{"formula": "KGdOF2", "sg": "Pnma", "case": "O_K + K_O antisite pair, charge: 0", "xc": "ML-r²SCAN", "energy to exchange two nearby atoms [eV]": 4.66}
{"formula": "Ni20SiB14", "sg": "Fm-3m", "case": "B and Ni on each other's sites, charge: 0", "xc": "ML-r²SCAN", "energy to exchange two nearby atoms [eV]": 2.00}